Estimates, from a fitted model

For each compound: ML-estimated direct band gap [eV]; ML-estimated fundamental band gap [eV]
MgAg$_{2}$SiS$_{4}$ is 3.50, 3.27
CaSnS3 is 2.42, 1.77
Cu$_{3}$TaCo$_{2}$Cl$_{2}$ is 1.36, 1.21
Mg$_{3}$(AsO$_{4}$)$_{2}$ is 6.05, 5.59
Sr$_{0.33}$Ba$_{0.67}$RuO$_{3}$ is 0.60, 0.26
SnBiCuSe$_{3}$ is 0.74, 0.57
Ca5TaN5 is 2.61, 2.12
TlNi$_{2}$Cl$_{5}$ is 3.33, 3.07